# Neural-network predictions for known or invented materials

Sn3SrCs4Se8 (P-43n, no. 218); ML-r2SCAN+rVV10; cohesive energy: 3.50 eV/atom
Y8TiSn3Ge2S6 (P4/mmm); ML-r2SCAN+rVV10; density: 5.25 g/cm³